Surrogate-model predictions

Task: estimate the surrogate r2SCAN result for Mn migration by the interstitial mechanism in TiO2 (I41/amd) (anatase, charge +1).
Answer: migration barrier 0.92 eV

Task: estimate the ML-predicted r2SCAN result for the interstitial Nb atom [+5] in garnet Y3Al5O12.
Answer: migration energy 1.72 eV

Task: estimate the estimated r2SCAN result for Cr on interstitial sites in charge state +2 in rhombohedral LaAlO3.
Answer: activation energy for migration 1.7 eV

Q: What does ML-estimated r2SCAN give for the +1 state of interstitial As atoms in hexagonal La2O3?
A: The migration enthalpy is 0.98 eV.

Task: estimate the ML-r2SCAN result for Se(i) in charge state 0 in Y2O3 (bixbyite).
Answer: migration barrier 1.12 eV

Q: What does surrogate HSE06 give for Be_int carrying total charge +2 in CaF2 (Fm-3m) (fluorite-type)?
A: The migration barrier is 0.89 eV.

Task: estimate the estimated HSE06 result for Ga migration by the interstitial mechanism in WS2 (P63/mmc) (bulk 2H, charge +1).
Answer: hopping barrier for long-range diffusion 1.35 eV

Q: What does estimated HSE06 give for the +3 state of the Au interstitial in orthorhombic YF3?
A: The hopping barrier for long-range diffusion is 2.06 eV.